Estimates, from a fitted model

For each compound: ML-estimated atomic volume Ω [Å³]; ML-estimated Debye temperature [K]; ML-estimated formation enthalpy [eV/at.]; ML-estimated bulk modulus [GPa]
Pr$_{5}$Ga$_{4}$ is 26.9 216 -0.62 56
AgH$_{5}$C$_{3}$SILi is 14.24 187 -0.17 13
Mn$_{2}$CrO$_{4}$ is 10.94 495 -2.22 170
RbCa$_{2}$Nb$_{3}$Se$_{10}$ (Pna2$_{1}$) is 26.8 185 -1.21 31
Cs2Rb0.99K0.01DyF6 is 22.2 205 -3.55 30
NaLaTe$_{2}$O$_{8}$ is 13.77 354 -1.92 90
Ho$_{3}$InO is 21.4 276 -1.55 90
Gd$_{4}$Ir$_{3}$ is 22.9 184 -0.70 90
Ba$_{2}$AsH$_{4}$Cl$_{13}$ is 23.6 176 -1.37 16
WS2Cl7OF3 is 23.3 146 -1.05 10
SrHo2ZnO5 (Pnma) is 13.20 410 -3.29 140
Pr$_{3}$Ga$_{0.92}$Al$_{0.08}$Nb$_{0.924}$O$_{0.14}$ is 27.3 191 -0.44 58
CuFe$_{2}$ is 12.05 381 0.09 140
LiCaAu2 is 19.71 180 -0.60 61
Ta0.92Nb0.08Mo is 16.65 321 -0.17 230
SrCu$_{2}$P$_{2}$H$_{2}$O$_{9}$ is 10.90 450 -2.06 72
CaEu$_{2}$PtO$_{5}$ is 13.26 339 -2.76 150
CdP$_{2}$HCl$_{13}$ is 26.3 161 -0.85 10
MgSi20H14O10 is 15.56 388 -0.80 25
KNa$_{3}$B$_{4}$O$_{8}$ is 11.59 448 -2.53 47
TmGeAu2 is 18.90 178 -0.66 120
HfPtPb is 21.7 240 -0.82 140
RbAgC$_{2}$N$_{2}$ is 24.9 147 0.04 15
CoO$_{8}$P$_{2}$Te (C2/c) is 12.51 415 -1.93 60
GaC$_{4}$N$_{9}$Cl$_{5}$O is 18.48 199 0.05 10
Fe2Tl13C6NF2O11 is 19.15 164 -0.87 34
KPtC2N4HS2 is 17.09 207 -0.02 17
BaAgO$_{2}$ is 16.95 293 -1.61 80
Cu$_{2}$Ge$_{2}$Nd is 17.33 346 -0.57 100
B$_{13}$H$_{16}$Rh is 8.99 366 -0.13 18
Sm$_{2}$Se$_{2}$O$_{7}$ is 14.20 338 -2.42 90
Sr$_{2}$FePb$_{2}$Br$_{2}$F$_{8}$ is 17.81 239 -2.80 48